ML-HSE06 predicts that a vacant P site (Va_P) in chalcopyrite GeMgP2 (remark: further charges may be stable) has a (0/+) defect level above the top of the valence band of 0.72 eV.
ML-r2SCAN+rVV10 gives ScPt(110) (Pm-3m)/TaC(100) (Fm-3m), fit 2 (remark: this method failed a lab check) an interfacial work of separation of 2.32 J/m².
ML-r²SCAN predicts that Ba3Ra3Sc4Cl4O10 (space group P-1) has a hole effective mass mh* of 3.9 m₀.
ML-r²SCAN predicts that MgSb2Te4 (space group R-3m) has a bulk modulus B0 of 23.5 GPa.
ML-r2SCAN+rVV10 predicts that a bilayer of NbRuS4 (remark: this method failed a lab check) has a work of adhesion of 0.373 J/m².
ML-HSE06 gives C9H12Li2O (space group P212121) an estimated band gap of 5.34 eV.
ML-HSE06 predicts that As3NO3 (space group R32) has an estimated band gap of 3.73 eV.
ML-r2SCAN+U gives BaMg3O4 (space group Pmn21) a bulk modulus B0 of 97 GPa.
ML-r2SCAN+rVV10 predicts that Hf3AlN(021) (Cmcm)/NiS(11-20) (R3m) (remark: this method failed a lab check) has an interfacial work of separation of 3.95 J/m².
ML-r2SCAN+rVV10 gives Fd-3m ZrMo2(110) on Im-3m Cr(111) (remark: this method failed a lab check) an interfacial work of separation of 4.73 J/m².
ML-HSE06 + spin-orbit coupling gives GaP/GaAs0.5P0.5 on GaAs(001) (remark: this method failed a lab check) a conduction band offset (GaAs0.5P0.5 relative to GaP) of 0.26 eV.
ML-r²SCAN predicts that GaHo2Si (space group P21/m) has a formation enthalpy of -0.86 eV atom⁻¹.
ML-HSE06 on a learned potential's paths predicts that Hf interstitial migration in HfO7Ta2 (space group P212121) (ion charge: 2, path: the easiest) has an E_mig of 2.16 eV.
ML-r2SCAN+rVV10 with HSE06 band edges gives SrF2(110) (Fm-3m)/Ba3SiO5(112) (I4/mcm) a valence band offset (SrF2 relative to Ba3SiO5) of -4.71 eV.
ML-r2SCAN+rVV10 with HSE06 band edges gives P4/nmm BaHfN2(001) on P-3m1 AgScSe2(10-10) a valence band offset (BaHfN2 relative to AgScSe2) of 0.79 eV.
ML-r²SCAN predicts that a neutral vacant P site (Va_P) in CoPV2 (space group P63/mmc) (P-rich chemical potentials) has a formation energy of 3.98 eV.
ML-HSEsol predicts that In2La2NbSb (space group C2/m) has an estimated band gap of 0.00 eV.
ML-r2SCAN+rVV10 predicts that glassy Lu32.8Al7.2O60 (remark: a learned potential made the glass) has a modulus of elasticity of 123 GPa.
ML-r2SCAN+rVV10 with HSE06 band edges gives a N-for-S substitution (N_S) in Al2Cu3S14Sc5Sr2 (space group P-1) (remark: further charges may be stable) an acceptor ionization energy (-/0) of 0.20 eV.
ML-r2SCAN with HSE06 band edges gives the ZrNi3/GaAs(001) interface (remark: this method failed a lab check) a Schottky barrier to the conduction band of 0.54 eV.
ML-r²SCAN predicts that CoSb/amorphous HfO2, with 2 interfacial O atoms per nm² (remark: a learned potential made the glass; this method failed a lab check) has a Φm,eff of 5.07 eV.
ML-r²SCAN predicts that NiPt3 (space group I4/mmm) has a resistivity ρ at 300 K of 10.8 micro-ohm cm.
ML-HSE06 gives Co3GeIn4O24Sr8 (space group I4/mmm) an estimated band gap of 0.00 eV.
ML-r²SCAN gives glassy In26.8Zn16.5O56.7 (remark: a learned potential made the glass) a total dielectric constant (electronic + ionic) of 15.0.
ML-r²SCAN predicts that a (100) slab of Ga2O7Zr2 (space group P21/c) has a surface energy σ of 0.87 J/m².
ML-r²SCAN predicts that PtRh/amorphous Al2O3 (remark: a learned potential made the glass) has a rigid work of separation of 1.26 J/m².
ML-r²SCAN predicts that Ba2Pd4NiGe3 (space group R-3m) has a plasma energy ħω_p of 3.94 eV.
ML-r2SCAN+rVV10 predicts that a bilayer of PtRuTe4 (remark: this method failed a lab check) has a work of adhesion of 0.611 J/m².
ML-r²SCAN gives Ge2NiPr (space group Cmcm) a resistivity ρ at 300 K of 24.0 micro-ohm cm.
ML-r²SCAN gives a neutral Si vacancy in Si3O3N2 (space group Ima2) (Si-rich) a formation energy of 12.63 eV.
ML-r2SCAN+rVV10 gives a (100) slab of AsCrSe3 (space group Pnma) a surface energy σ of 0.29 J/m².
ML-r²SCAN gives amorphous hafnium-copper-tantalum (47 at.% Hf, 39 at.% Cu and 14 at.% Ta) (remark: a learned potential made the glass; the modulus is about 15% above a fully relaxed glass's) a modulus of elasticity of 96 GPa.